| formula | symmetry | system | theory | remark | result |
|---|---|---|---|---|---|
| LiGeEuO3 | P63 | - | ML-HSE06 | - | low-frequency dielectric constant 11 |
| β-In1.75Al0.25O3–β-Ga2O3 heterointerface grown on β-InGaO3(001) | - | - | an ML model of a dielectric-dependent hybrid with spin–orbit coupling | this method failed a lab check | valence band discontinuity ΔEv (positive if higher in β-Al0.25In1.75O3) 0.2 eV |
| Gd3GaO6 | Cmc2_1 | - | ML-r²SCAN and HSE06 | - | low-frequency dielectric constant 14 |
| SrSmSbTe | R3m | V(Te), in the growth limit that most favours this defect | ML-r²SCAN+rVV10 with HSE06 band edges | further charges may be stable | E_form (EF at midgap) 0.6 eV |
| Pb(001) on BaO-ended BaZrO3(001) (cubic perovskite structure) | - | - | ML-r²SCAN+rVV10 | this method failed a lab check | interfacial work of separation 0.4 J m⁻² |
| TiCoPd | Pnma | V(Co)×, cobalt-rich environment | ML-r2SCAN | - | ΔEf 1.2 eV |
| La0.5Y0.5Al0.5Ga0.5O3–PbGe0.25Ti0.75O3 heterointerface grown on BaTi0.75Ge0.25O3(001) | - | - | an ML model of a dielectric-dependent hybrid with spin–orbit coupling | this method failed a lab check | conduction band discontinuity ΔEc (positive if higher in PbTi0.75Ge0.25O3) -2.8 eV |
| YPt3 in contact with diamond(100) | - | - | ML-r²SCAN with HSE06 band edges | this method failed a lab check | electron injection barrier 4.4 eV |
| KCeF5 | P3_112 | - | ML-HSE06 | - | predicted energy band gap 4.8 eV |
| GaGeTe(0001) [R-3m] on an Ac2O3(0001) [P-3m1] substrate | - | - | ML-r²SCAN+rVV10 | this method failed a lab check | interfacial work of separation 0.3 J m⁻² |
| Ba3MgIn3 | C2/m | - | ML-r2SCAN | - | predicted energy band gap 0.0 eV |
| Cd(0001) on SrHfO3(001) (orthorhombic perovskite structure) | - | - | ML-r²SCAN+rVV10 | this method failed a lab check | interfacial work of separation 0.7 J m⁻² |
| monolayer α-In2Se3 (tetrahedral In down) on W(110) | - | - | ML-r²SCAN+rVV10 with HSE06 band edges | this method failed a lab check | electron injection barrier 0.5 eV |
| Mn3Ru3Sn2Ge | P-62m | - | ML-r2SCAN | - | heat of formation -0.2 eV atom⁻¹ |
| CuAl on 4H-SiC(000-1) | - | - | ML-r2SCAN | - | interface energy per unit area 2.0 J m⁻² |
| Pd2Ag(103) surface | I4/mmm | - | ML-r2SCAN | - | E_vac − EF 5.0 eV |
| Tl10Hf5O2F30 | P-1 | - | ML-r²SCAN+rVV10 | - | hole mass 12 m_0 |
| Ca6AuGa | P2_1/m | - | ML-r2SCAN | - | bulk resistivity at room temperature 62 μΩ·cm |
| SiO2(10-10) [P3_221] on a ZnAl2Se4(100) [I-4] substrate | - | - | ML-r²SCAN+rVV10 | this method failed a lab check | interfacial work of separation 1.6 J m⁻² |
| Li3GdI3Br3 | Cm | - | ML-HSE06 | - | predicted energy band gap 3.9 eV |
| YPt2(100) [Fd-3m] on a SiSe2(010) [Ibam] substrate | - | - | ML-r²SCAN+rVV10 | this method failed a lab check | interfacial work of separation 1.3 J m⁻² |
| Al2Pd3(170) surface | Cmmm | - | ML-r²SCAN+rVV10 | - | E_vac − EF 4.8 eV |
| Mg2V2Se7 | P21/c | (010) surface | an ML model of the study of adsorption in HSE06+D4 (starting from r²SCAN's structures) | - | adsorption energy E_ads of OH calculated using HSE06 with the D4 dispersion correction 0.6 eV |
| Ta2N(0001) [P-31m] on a LaNi2(111) [Fd-3m] substrate | - | - | ML-r²SCAN+rVV10 | this method failed a lab check | interfacial work of separation 3.5 J m⁻² |
| Ba$_2$InO$_3$F | P4/nmm | Sm-for-In substitution | ML-r²SCAN with HSE06 band edges | further charges may be stable; 4f levels left out | trap level Et − Ev (+/0) 0.2 eV |
| Rb2SiV4O13 | P-1 | - | ML-r2SCAN | - | electron effective mass 8 m_0 |
| PtGaAl(0001) surface | R-3m | - | ML-r2SCAN | - | E_vac − EF 4.3 eV |
| amorphous germanium-selenium (60 at.% Ge and 40 at.% Se) | - | - | ML-r²SCAN+rVV10 | a learned potential made the glass | modulus of elasticity in tension 42 GPa |
| Fe5PdPt6(010) surface | Cmmm | - | ML-r2SCAN | - | E_vac − EF 4.8 eV |
| Ba3LaAs3 | P2_13 | - | ML-HSE06 | - | predicted energy band gap 1.5 eV |
| Mn5Zn2Si | Cmmm | - | ML-r2SCAN | - | bulk modulus B 96 GPa |
| omega-Hf | - | dilute Al dopant | ML-r2SCAN | - | enthalpy of dissolution of the solute from its elemental form -0.5 eV |